To the reader: each result here is what a machine-learned model estimates the named functional would give, not a calculation or measurement. Some random noise has been added.

The ML-predicted HSE06 value of the binding energy (positive if they attract) (between neutral defects) for a Ru–Pt defect pair (Ruᵢ–Ptᵢ) in hexagonal La₂O₃ (P-3m1) is 0.4 eV.
For the F_O-Co_i complex in cubic In2O3, we find the ML-predicted HSE06 binding energy for neutral defects (> 0 is attractive) to be about -0.09 eV.
The pairing energy (energy released on pairing) for neutral defects obtained with ML-predicted HSE06 for the Si_La-O_i associate in hexagonal lanthanum(III) oxide is 3.4 eV.
When the chromium–tantalum complex (CrCd–TaCd) in cadmium telluride is treated with ML-predicted HSE06, the binding energy (positive if they attract) (between neutral defects) is 0.0 eV.
For a complex of an interstitial vanadium atom and an interstitial Cr atom in bixbyite indium oxide, we find the ML-predicted HSE06 binding energy of the complex for neutral defects (energy released on pairing) to be about 1.72 eV.
We consider selenium substituting for oxygen complexed with germanium substituting for aluminum in θ-aluminum(III) oxide, for which the ML-predicted HSE06 binding energy (isolated defects minus complex) for neutral pair from neutral constituents is about -1.0 eV.
Estimated binding energy (positive if they attract) (between neutral defects) for interstitial Pt complexed with interstitial Ti (Pt(i)–Ti(i)) in rhombohedral perovskite AlLaO3 (ML-predicted HSE06): 1.4 eV.
Checked the ML-predicted HSE06 defect-pair binding energy for a defect pair in 1L WSe<sub>2</sub> with a single Pt adatom next to Be occupying one W site (remark: all defects neutral) and got about 3.5 eV.
Within ML-predicted HSE06, the complex binding energy for neutral defects (positive = bound) for V_W-Mo_W in 2H-tungsten diselenide comes to about 0.21 eV.
The ML-predicted HSE06 result for the binding energy of the complex (neutral defects, positive if bound) of Mg on Ge's site next to interstitial Sc in rutile GeO2 (P42/mnm) is 5.6 eV.
For one Zn atom adsorbed on the sheet next to an extra Nb atom on the monolayer in 1L WS<sub>2</sub>, the pairing energy (isolated neutral defects minus neutral pair, positive if bound) expected from ML-predicted HSE06 is 1.7 eV.
For the molybdenum-palladium pair (Mo_La–Pd_i) in hexagonal lanthanum(III) oxide, the ML-predicted HSE06 binding energy (positive if they attract) (between neutral defects) is 1.7 eV.
